Machine-learning estimates for materials that may not exist (not first-principles results):

When a Zr-for-Y substitution in Y2SiO5 (yttrium orthosilicate) (C2/c) is calculated with ML-r²SCAN with HSE06 band edges (remark: further charges may be stable), the trap level E_t − E_v (1+/0) is 5.42 eV.

We ran ML-r²SCAN with HSE06 band edges on a Mg-for-La substitution in LaSeF (lanthanum fluoride selenide) (P6_3/mmc) (remark: further charges may be stable) and found that its trap level E_t − E_v (1+/0) is 0.31 eV.

When Sb on Se's site in BaB2Se6 (Cmce) is calculated with ML-HSE06 (remark: further charges may be stable), the trap level E_t − E_v (1+/0) is 0.96 eV.

We ran ML-HSE06 on an In-for-Cd substitution in HgCdSeS (R3m) (remark: further charges may be stable) and found that its trap level E_t − E_v (1+/0) is 0.66 eV.

When a native Sn interstitial in SnS2O8 (C2/c) is calculated with ML-DD-RSH-CAM (remark: further charges may be stable), the trap level E_t − E_v (1+/0) is 5.63 eV.

When F on O's site in TeO2 (Fdd2) is calculated with ML-HSE06 (remark: further charges may be stable), the trap level E_t − E_v (1+/0) is 2.99 eV.

When a H interstitial in Rb3VO3S (P2_1/m) is calculated with ML-r²SCAN with HSE06 band edges (remark: further charges may be stable), the trap level E_t − E_v (1+/0) is 2.64 eV.

When a N-for-O substitution in GaNbO4 (gallium niobate) (C2/m) is calculated with ML-HSE06 (remark: further charges may be stable), the trap level E_t − E_v (1+/0) is 1.22 eV.

When a Sn-for-In substitution in In3AlAs4 (P-43m) is calculated with ML-HSE06 (remark: further charges may be stable), the trap level E_t − E_v (1+/0) is 1.05 eV.

We ran ML-r²SCAN with HSE06 band edges on interstitial Li in NiV2O6 (Pbcn) (remark: further charges may be stable) and found that its trap level E_t − E_v (1+/0) is 2.47 eV.

We ran ML-r²SCAN with HSE06 band edges on a Ti-for-Mg substitution in MgCN2 (magnesium cyanamide) (Pmc2_1) (remark: further charges may be stable) and found that its trap level E_t − E_v (1+/0) is 2.88 eV.

When a Gd-for-Mg substitution in MgTiO3 (magnesium titanate) (R3c) is calculated with ML-HSE06 (remark: further charges may be stable; 4f levels left out), the trap level E_t − E_v (1+/0) is 4.43 eV.